Surrogate-model predictions

P63/mmc Ru(0001) on Fd-3m YPt2(110) | estimated r²SCAN+rVV10 | work of separation 3.68 J/m²
rhombohedral Ti2O3(0001) on hexagonal BN(0001) | estimated r²SCAN+rVV10 (remark: this method failed a lab check: work of separation) | work of separation 0.54 J/m²
Cmcm KCuO2(010) on I-42d CuGaSe2(101) | estimated r²SCAN+rVV10 | work of separation 0.31 J/m²
α-Ti3SiC2(0001) on tetragonal Pd4Se(001) | estimated r²SCAN+rVV10 | work of separation 5.09 J/m²
cubic LiCl(100) on cubic HfO2(111) | estimated r²SCAN+rVV10 | work of separation 0.36 J/m²
NiAl(110) on AlN(11−20) (wurtzite structure) | estimated r²SCAN+rVV10 (remark: this method failed its lab check) | work of separation 1.72 J/m²
tetragonal CoPt(001) on hexagonal BaAg5(10-10) | estimated r²SCAN+rVV10 | work of separation 2.66 J/m²
orthorhombic BaSiN2(010) on monoclinic SrNb2O6(010) | estimated r²SCAN+rVV10 | work of separation 0.59 J/m²
body-centered tetragonal In(101) on cubic AgBr(110) | estimated r²SCAN+rVV10 (remark: this method failed a lab check: work of separation) | work of separation 0.8 J/m²
monoclinic Sr2Ru3O10(10-1) on cubic LuS(100) | estimated r²SCAN+rVV10 | work of separation 4.17 J/m²
cubic Sc3InN(100) on cubic ScAuSn(100) | estimated r²SCAN+rVV10 (remark: this method failed a lab check: work of separation) | work of separation 2.38 J/m²
CsCl-type SmRh(100) on orthorhombic KNbO3(100) | estimated r²SCAN+rVV10 (remark: this method failed a lab check: work of separation) | work of separation 1.44 J/m²
orthorhombic PtGe(001) on CsCl-type NdCd(100) | estimated r²SCAN+rVV10 | work of separation 3.24 J/m²
hexagonal Mg(10-10) on CrB-type TaB(010) | estimated r²SCAN+rVV10 | work of separation 3.17 J/m²
cubic SrMg(110) on rhombohedral RbSmO2(0001) | estimated r²SCAN+rVV10 (remark: this method failed a lab check: work of separation) | work of separation 0.15 J/m²
Cu3Au(111) bonded to N-ended MoN(11−20) | estimated r²SCAN+rVV10 (remark: this method has passed no lab check, and failed one on pairs that react) | work of separation 1.69 J/m²